Estimates, from a fitted model

Columns: ML-estimated enthalpy of formation [eV/atom]; ML-estimated Debye temperature [K]; ML-estimated incompressibility [GPa]; ML-estimated thermal conductivity k [W/mK]; ML-estimated indentation hardness [GPa]
Pd₂Er₂O₇, -2.17 440 207 4.81 12.9
Au₃La, -0.65 160 89 20.0 2.19
Ba2Ca3Si4O13, -3.40 460 88 1.80 6.1
divanadium nitride (V₂N), -0.95 680 265 31.6 12.6
K4Fe2S2O3, -1.50 270 34.5 2.24 1.84
Ag₂TlMnO₆, -0.80 190 64 1.21 2.63
MoTe₂O₆, -1.42 280 42.8 2.37 4.08
Ni₂InPr, -0.39 240 80 18.3 4.18